All results below come from a machine-learned surrogate that estimates what the named method would give; none is a calculation or measurement. Some random noise has been added.

[ML-HSE06] The binding energy for Sn occupying one Ge site immediately neighbouring a single Ca atom replacing Ge in germanium (remark: all defects neutral) is 0.6 eV.
Result for the first-neighbour pair formed by the H_i defect and B at a site normally held by Ge in SiGe, ML-HSE06 level, pair binding strength (energy by which the neutral pair lies below its separate neutral constituents): 1.5 eV.
ML-HSE06 interstitial detachment energy (cost of moving the added interstitial far from the cluster, all species neutral) for a complex of one vacancy and three As on adjoining lattice sites in Si (Fd-3m) after capturing the O interstitial: 1.50 eV.
The short answer is that the ML-r2SCAN segregation energy (energy change on moving the dopant from inside the semiconductor to its most stable interface site) for the In-on-Si substitution sitting between the IrGe film and the Si(111) surface (remark: an idealized interface) is -0.6 eV.
ML-r2SCAN+rVV10 puts the relaxed adhesion energy (work per area to split the interface, minimized over which surface keeps the impurity) for the Rh(111)/rhombohedral perovskite-type LaAlO3(10-14) interface with Mg at 0.40 monolayer coverage (remark: this method failed a lab check: a work of adhesion's change between two substrates) at 1.69 J/m2.
